Machine-learning estimates, not calculations

Within surrogate HSE06, the Sc_Si–I_C center in 4H-SiC is found to have a pairing energy (EF at the VBM, positive = bound) of 1.57 eV.
Within ML-predicted HSE06, the Lu_Al–C_O center in α-Al2O3 (remark: shallow levels aren't counted) is found to have a (2+/+) thermodynamic transition level above the valence band edge of 3.02 eV.
A pair made of vanadium at an interstitial site and C incorporated on the O sublattice in monoclinic HfO2 (P2_1/c) was studied in ML-estimated HSE06 (remark: shallow levels aren't counted), where its (8+/7+) thermodynamic transition level above the valence band edge equals 1.55 eV.
Within surrogate HSE06, the Be_i–Mg_Ga center in beta-Ga2O3 is found to have a pairing energy ((Mg_Ga–Be_i)[+] from Mg_Ga[-] + Be_i[2+], positive = bound) of 1.16 eV.